According to ML-r2SCAN+rVV10, the Ca₂N–single-layer SnO interface has a unrelaxed work of separation of 1.30 J/m². At the ML-r2SCAN+rVV10 level, the PdBi₂–single-layer WS₂ interface shows a unrelaxed work of separation of 0.34 J/m². According to ML-r2SCAN+rVV10, the Au(110)–single-layer BiOBr interface has a unrelaxed work of separation of 0.45 J/m². At the ML-r2SCAN+rVV10 level, the Ru(101̄0)–single-layer Sb₂Te₃ interface shows a unrelaxed work of separation of 3.45 J/m². According to ML-r2SCAN+rVV10, the WSi₂(110)–single-layer BiOI interface has a unrelaxed work of separation of 0.60 J/m². At the ML-r2SCAN+rVV10 level, the Ta₂Se–single-layer α-In₂Se₃ (octahedral In down) interface shows a unrelaxed work of separation of 0.41 J/m². According to ML-r2SCAN+rVV10, monolayer SnS on HfN(100) has a unrelaxed work of separation of 1.93 J/m². At the ML-r2SCAN+rVV10 level, the TaSe₂–single-layer PdSe₂ interface shows a unrelaxed work of separation of 0.29 J/m². At the ML-r2SCAN+rVV10 level, the Ti₂CCl₂–single-layer α-In₂Se₃ (tetrahedral In down) interface shows a unrelaxed work of separation of 0.22 J/m². According to ML-r2SCAN+rVV10, monolayer HfSe2 on Ta2Se has a unrelaxed work of separation of 0.38 J/m². At the ML-r2SCAN+rVV10 level, the VS₂–single-layer SnO interface shows a unrelaxed work of separation of 0.26 J/m². At the ML-r2SCAN+rVV10 level, monolayer SnS on CoSi2(111) shows a unrelaxed work of separation of 0.79 J/m². According to ML-r2SCAN+rVV10, the Zn(101̄0)–single-layer InSe interface has a unrelaxed work of separation of 0.33 J/m². According to ML-r2SCAN+rVV10, the RhTe₂–single-layer SnSe interface has a unrelaxed work of separation of 0.43 J/m². According to ML-r2SCAN+rVV10, the Ti₃C₂Cl₂–single-layer ZrNCl interface has a unrelaxed work of separation of 0.23 J/m². At the ML-r2SCAN+rVV10 level, monolayer ZrNCl on PdTe2 shows a unrelaxed work of separation of 0.20 J/m². According to ML-r2SCAN+rVV10, the NbN(100)–single-layer MoSi₂N₄ interface has a unrelaxed work of separation of 0.66 J/m². At the ML-r2SCAN+rVV10 level, monolayer SnSe2 on Tl(0001) shows a unrelaxed work of separation of 0.75 J/m². According to ML-r2SCAN+rVV10, the Os(101̄0)–single-layer PtS₂ interface has a unrelaxed work of separation of 2.99 J/m². At the ML-r2SCAN+rVV10 level, the Ru(101̄1)–single-layer WSSe (S side down) interface shows a unrelaxed work of separation of 1.58 J/m². At the ML-r2SCAN+rVV10 level, monolayer MoSi2N4 on NbC(100) shows a unrelaxed work of separation of 0.46 J/m². According to ML-r2SCAN+rVV10, the NbN(100)–single-layer GaTe interface has a unrelaxed work of separation of 0.86 J/m². At the ML-r2SCAN+rVV10 level, the Ga(010)–single-layer ZrSe₃ interface shows a unrelaxed work of separation of 1.26 J/m².